Surrogate-model predictions

Pd7Se4 (110)/MgO2H2 (0001) stack; ML-estimated r2SCAN+rVV10 (remark: this method failed a lab check: work of separation); ideal work of separation: 0.51 J/m²
P63/mmc Ru(10-10) on I-4 Zr3Te(110); ML-estimated r2SCAN+rVV10; ideal work of separation: 5.2 J/m²
Nb5N6 (0001)/Ta5N6 (0001) stack; ML-estimated r2SCAN+rVV10; ideal work of separation: 5.54 J/m²
Fe (100)/Ca4Al6O13 (100) stack; ML-estimated r2SCAN+rVV10 (remark: this method failed a lab check: work of separation); ideal work of separation: 0.82 J/m²
hexagonal C (0001)/cubic CdS (110) stack; ML-estimated r2SCAN+rVV10 (remark: this method failed a lab check: work of separation); ideal work of separation: 0.3 J/m²
P4/mmm MnIr(101) on Pm-3m TiIr3(111); ML-estimated r2SCAN+rVV10; ideal work of separation: 5.49 J/m²
WC (11-20)/Pd2B (101) stack; ML-estimated r2SCAN+rVV10; ideal work of separation: 4.28 J/m²
WSi2 (101)/hexagonal Co (0001) stack; ML-estimated r2SCAN+rVV10; ideal work of separation: 4.31 J/m²
Pd2Si (0001)/Ca4Sb2O (001) stack; ML-estimated r2SCAN+rVV10 (remark: this method failed a lab check: work of separation); ideal work of separation: 1.43 J/m²
WTe2 (001)/Pb3O4 (110) stack; ML-estimated r2SCAN+rVV10 (remark: this method failed a lab check: work of separation); ideal work of separation: 0.33 J/m²
LiZn (111)/Ni2In3 (0001) stack; ML-estimated r2SCAN+rVV10; ideal work of separation: 2.32 J/m²
TiSi2 (021) [Cmcm]/MnIr (110) stack; ML-estimated r2SCAN+rVV10; ideal work of separation: 4.16 J/m²